Machine-learning estimates, not calculations

Q: What does estimated HSE06 give for the W_Ga-O_i pair in monoclinic Ga2O3?
A: The binding energy with pair and constituents neutral is 2.03 eV.